AuGaCs6S2I4 (No. 1) | ML-G0W0 with spin-orbit coupling | predicted energy band gap 4.49 eV